Estimated by a model fitted to DFT

Q: What does ML-estimated r2SCAN+rVV10 give for BaNb7O9(001) grown on Ag2F(10-10)?
A: The work of separation is 1.68 J/m².

Task: estimate the ML-estimated r2SCAN+rVV10 result for AgMg(110)/AlN(11−20) (remark: this method failed its lab check).
Answer: work of separation 1.28 J/m²

Task: estimate the ML-estimated r2SCAN+rVV10 result for ThTe(111) grown on NdHg(111).
Answer: work of separation 2.32 J/m²

Q: What does ML-estimated r2SCAN+rVV10 give for CsCl(110) grown on MgAl2O4(110)?
A: The work of separation is 0.6 J/m².

Q: What does ML-estimated r2SCAN+rVV10 give for Nb3B2(111) grown on Pt2Ge(10-10)?
A: The work of separation is 4.35 J/m².

Task: estimate the ML-estimated r2SCAN+rVV10 result for Cmmm Ta5B6(010) on C2/m TaTe2(20-1).
Answer: work of separation 1.1 J/m²

Q: What does ML-estimated r2SCAN+rVV10 give for K(111) grown on PtS2(0001) (remark: this method failed a lab check: work of separation)?
A: The work of separation is 0.97 J/m².

Q: What does ML-estimated r2SCAN+rVV10 give for Fm-3m ThN(100) on Fm-3m KBr(100) (remark: this method failed a lab check: work of separation)?
A: The work of separation is 0.33 J/m².

Q: What does ML-estimated r2SCAN+rVV10 give for ilmenite-type CaSnO3(10-14) grown on Ga2AsP(112) [zincblende (110)]?
A: The work of separation is 1.39 J/m².

Q: What does ML-estimated r2SCAN+rVV10 give for InBi(001) grown on NbIr(110)?
A: The work of separation is 2.44 J/m².

Q: What does ML-estimated r2SCAN+rVV10 give for LaCuO3(11-20) grown on BP(110) (remark: this method failed a lab check: work of separation)?
A: The work of separation is 2.97 J/m².

Q: What does ML-estimated r2SCAN+rVV10 give for SiTe2(0001) grown on V3Ge(111)?
A: The work of separation is 3.39 J/m².